Estimated by a model fitted to DFT

surrogate HSE06 gives a nearest-neighbor pair of a vacant Ga site and O at a Zn site in InGaZnO4 (space group P2/m) (an ordered alloy) (remark: shallow levels aren't counted) a transition level above valence band (+1/0) of 1.16 eV.
estimated HSE06 gives a complex of Si on the O sublattice and a single Fe atom replacing Al at nearest-neighbour separation in sapphire (Al2O3) (remark: shallow levels aren't counted) a position of the +3/+2 level above the VBM of 2.73 eV.